Estimated by a model fitted to DFT

When the tetragonal ZrO₂(001)/monoclinic ZnV₂O₆(101̄) interface is calculated with ML-estimated r2SCAN+rVV10, the ideal work of separation is 0.9 J/m2.
We ran ML-estimated r2SCAN+rVV10 on Fm-3m ScB12(100) on Pm-3m TiTc(111) and found that its ideal work of separation is 4.4 J/m2.